* rhodium silicide in contact with zinc selenide (110): ML-r²SCAN specific interfacial energy 1.60 J/m²
* ZrPt<sub>3</sub> in contact with Ga<sub>2</sub>AsSb(110): ML-r²SCAN specific interfacial energy 0.68 J/m²
* trivanadium silicide in contact with aluminum antimonide (001): ML-r²SCAN specific interfacial energy 1.25 J/m²
* CoIn<sub>2</sub> in contact with 3C-SiC(110): ML-r²SCAN specific interfacial energy 2.10 J/m²
* ReSi on AlP(001): ML-r²SCAN specific interfacial energy 1.65 J/m²
* Ti<sub>2</sub>Ga<sub>3</sub> in contact with 3C-SiC(110): ML-r²SCAN specific interfacial energy 2.08 J/m²
* Ir<sub>2</sub>Si in contact with InGaP<sub>2</sub>(001): ML-r²SCAN specific interfacial energy 0.73 J/m²
* TaCr<sub>2</sub> in contact with indium arsenide (001): ML-r²SCAN specific interfacial energy 0.87 J/m²
* MoPt<sub>2</sub>Si<sub>3</sub> in contact with AlGaN<sub>2</sub>(0001): ML-r²SCAN specific interfacial energy 1.15 J/m²
* NbPt<sub>2</sub> in contact with zinc sulfide (110): ML-r²SCAN specific interfacial energy 1.50 J/m²
* Pd<sub>2</sub>Ge in contact with boron arsenide (001): ML-r²SCAN specific interfacial energy 0.88 J/m²
* tin in contact with c-BN(110): ML-r²SCAN specific interfacial energy 3.39 J/m²
* Pd<sub>2</sub>B in contact with 4H-SiC(0001): ML-r²SCAN specific interfacial energy 1.32 J/m²
* copper(II) sulfide in contact with silicon(001): ML-r²SCAN specific interfacial energy 0.18 J/m²
* NbRh<sub>3</sub> in contact with F-terminated diamond(001): ML-r²SCAN specific interfacial energy -1.62 J/m²
* WN on Ga2AsP(110): ML-r²SCAN specific interfacial energy -0.83 J/m²
* ZrGa<sub>2</sub> in contact with AlGaN<sub>2</sub>(000-1): ML-r²SCAN specific interfacial energy 1.07 J/m²
* Zn on Cd2SeTe(001): ML-r²SCAN specific interfacial energy 0.39 J/m²
* TiCu<sub>2</sub>Al in contact with 6H-SiC(000-1): ML-r²SCAN specific interfacial energy 1.91 J/m²
* Be4B on diamond(001): ML-r²SCAN specific interfacial energy 3.51 J/m²
* Ta on InGaAs2(001): ML-r²SCAN specific interfacial energy 0.17 J/m²
* iron tetraboride in contact with InGaAs<sub>2</sub>(001): ML-r²SCAN specific interfacial energy 1.87 J/m²
* titanium trialuminide in contact with boron arsenide (001): ML-r²SCAN specific interfacial energy 1.20 J/m²
* MoN on Si(001): ML-r²SCAN specific interfacial energy -2.85 J/m²
* CoSi2 on InAlP2(110): ML-r²SCAN specific interfacial energy 1.47 J/m²
* titanium trialuminide in contact with indium arsenide (110): ML-r²SCAN specific interfacial energy 0.99 J/m²
* yttrium monotelluride in contact with germanium(111): ML-r²SCAN specific interfacial energy 0.01 J/m²
* RhPb in contact with silicon(110), with segregated Cl: ML-r²SCAN specific interfacial energy -0.72 J/m²
* La<sub>3</sub>In in contact with boron phosphide (110): ML-r²SCAN specific interfacial energy -0.77 J/m²
* ZrGa<sub>2</sub> in contact with SiGe(001): ML-r²SCAN specific interfacial energy 0.84 J/m²
* holmium in contact with AlGaAs<sub>2</sub>(110): ML-r²SCAN specific interfacial energy -2.92 J/m²
* Ni<sub>2</sub>Ga<sub>3</sub> in contact with c-BN(001): ML-r²SCAN specific interfacial energy 4.70 J/m²